Output of a DFT surrogate for materials that may not exist.

1. Cu3 La2 Rh1 Sb4 in C2/c: ML-DFT-r2SCAN plasma energy ħω_p 3.14 eV
2. Sc3Zn2Si4Pt11Rh in P4/mmm: ML-DFT-r2SCAN plasma energy ħω_p 2.97 eV
3. Ga1 Sb2 Sn2 Sr1 in I4mm: ML-r2SCAN+rVV10 plasma energy ħω_p 4.82 eV
4. In1 Pd6 Sr1 in P4/mmm: ML-DFT-r2SCAN plasma energy ħω_p 3.81 eV
5. Cu1 Sb2 Sm1 in P4/nmm: ML-DFT-r2SCAN plasma energy ħω_p 4.93 eV
6. Al2 Mg2 Zn3 in C2/m: ML-DFT-r2SCAN plasma energy ħω_p 7.43 eV
7. Mg14MnGa in Amm2: ML-DFT-r2SCAN plasma energy ħω_p 4.96 eV
8. Y5Co2Au in I4/mcm: ML-DFT-r2SCAN plasma energy ħω_p 1.80 eV